Estimates for ideal, clean interfaces

With surrogate r²SCAN+rVV10, we obtain for a Pt3Ge(101)/Ta(110) stack an interface separation energy of 5.06 J m-2. Calculations on a NbIr3(110)/GaGeTe(0001) stack with surrogate r²SCAN+rVV10 (remark: this method failed a lab check: work of separation) yield an interface separation energy of 1.63 J m-2. Calculations on a NbAs(101)/Nb3B4(001) stack with surrogate r²SCAN+rVV10 yield an interface separation energy of 3.57 J m-2. Calculations on a Fe3Al2Si4(010)/Pd3Sn(111) stack with surrogate r²SCAN+rVV10 yield an interface separation energy of 3 J m-2. Calculations on P-6m2 WC(10-10) on R-3 Pd20Te7(11-20) with surrogate r²SCAN+rVV10 yield an interface separation energy of 2.73 J m-2. Calculations on a Ti(10-10)/Pd3Sn(111) stack with surrogate r²SCAN+rVV10 yield an interface separation energy of 3.92 J m-2. Calculations on I-42m Cu2CdGeTe4(110) on Fm-3m MnO(100) with surrogate r²SCAN+rVV10 yield an interface separation energy of 0.66 J m-2. With surrogate r²SCAN+rVV10, we obtain for a LaCuOSe(102)/Ca4P2O(110) stack an interface separation energy of 0.88 J m-2.